{"formula": "Y₃AlO₆", "sg": "R3̄", "case": "O diffusion via vacancies, ion charge: -2, path: the easiest", "xc": "ML-r2SCAN on a learned potential's paths", "migration barrier [eV]": 0.81}
{"formula": "LiBiSe₂", "sg": "Fd3̄m", "xc": "ML-r2SCAN+rVV10", "shear modulus [GPa]": 26.6}
{"formula": "Zr26TiO54", "sg": "Fm-3m", "xc": "ML-r2SCAN and HSE06", "static permittivity": 29.6}
{"formula": "Cd₃(CO₃)(SeO₃)(OH)₂", "sg": "Pnma", "xc": "ML-r2SCAN+rVV10", "mean electron mass [electron masses]": 0.71}
{"formula": "La₄ScMn₃Fe₆Ru₉", "sg": "P4/mmm", "case": "(001) surface", "xc": "ML-BEEF-vdW, on RPBE's structures", "adsorption energy of Cl by BEEF-vdW [eV]": -2.63}
{"formula": "amorphous In₃₁.₆Ga₆.₁Mg₂.₈O₅₉.₄", "xc": "ML-r2SCAN+rVV10", "remark": "a learned potential made the glass", "Young's modulus [GPa]": 111}
{"formula": "amorphous Ta₁₆.₉Ga₁₂.₄Ti₃.₃O₆₇.₄", "xc": "ML-r2SCAN+rVV10", "remark": "a learned potential made the glass", "formation energy [eV/atom]": -2.72}
{"formula": "AgZnGaS3", "sg": "C222", "case": "at 300 K", "xc": "ML-r2SCAN meta-GGA", "isotopically pure lattice thermal conductivity [W/(m K)]": 2.33}
{"formula": "CuNi₂AsO₆", "sg": "P1", "xc": "ML-r2SCAN+U", "hole mass [m_e]": 5.5}
{"formula": "Os(0001)/Mg₂SiO₄(100) interface", "xc": "ML-r2SCAN+rVV10 with HSE06 band edges", "electron barrier [eV]": 3.66}
{"formula": "Pt(001)/Li₂SiO₃(100) interface", "xc": "ML-r2SCAN+rVV10 with HSE06 band edges", "electron barrier [eV]": 3.98}
{"formula": "MgHg(NH₂)₂F₂", "sg": "P2₁", "xc": "ML-HSE06 hybrid DFT", "predicted band gap [eV]": 4.03}
{"formula": "MoFeSi", "sg": "F4̄3m", "xc": "ML-r2SCAN meta-GGA", "remark": "without LO-TO splitting", "top optical phonon [cm⁻¹]": 369}
{"formula": "amorphous AgInSe (atomic ratio Ag:In:Se = 41:23:36)", "xc": "ML-r2SCAN+rVV10", "remark": "a learned potential made the glass", "density [g/cm³]": 7.12}
{"formula": "amorphous Si₂₈.₃Zr₅O₆₆.₇", "xc": "ML-r2SCAN with HSE06's shift", "remark": "a learned potential made the glass; this method failed a lab check", "predicted Tauc gap [eV]": 6.13}
{"formula": "Re₃Nb/a-Al₂O₃", "xc": "ML-r2SCAN meta-GGA", "remark": "a learned potential made the glass", "unrelaxed work of separation [J/m²]": 2.61}
{"formula": "La8YB3C8", "sg": "P3m1", "xc": "ML-DFT (PBEsol)", "resistivity at 300 K [μΩ cm]": 87}
{"formula": "amorphous SiO2/HfO2 with an oxide layer of 75% Yb and 25% Ta", "xc": "ML-r2SCAN meta-GGA", "remark": "a learned potential made the glass; this method failed a lab check; the HfO2 is largely crystalline", "threshold shift [V]": -0.171}
{"formula": "interface of In₀.₁₂₅Al₀.₁₂₅Ga₀.₇₅As with Ge, coherently strained to (001)-oriented GaAs", "xc": "ML-HSE06 with spin–orbit coupling", "remark": "this method failed a lab check", "hole barrier from the first layer into the second [eV]": -0.58}
{"formula": "H₂Si₂O₃", "sg": "Ccc2", "xc": "ML-HSE06 hybrid DFT", "predicted band gap [eV]": 7.95}
{"formula": "Cs4UCoCl10", "sg": "C2/c", "xc": "ML-r2SCAN+U+rVV10", "remark": "without LO-TO splitting", "top optical phonon [cm⁻¹]": 292}
{"formula": "CaAs₂O₆", "sg": "P3̄1m", "case": "substitutional Mo impurity at the As site (MoAs)", "xc": "ML-DD-RSH-CAM", "remark": "further charges may be stable", "transition level above valence band (+1/0) [eV]": 3.63}
{"formula": "CaTi₄N₅", "sg": "Immm", "case": "(001) surface", "xc": "ML-r2SCAN meta-GGA", "work function [eV]": 2.25}
{"formula": "ZrHfCo", "sg": "Fddd", "xc": "ML-r2SCAN meta-GGA", "plasma frequency [eV]": 2.29}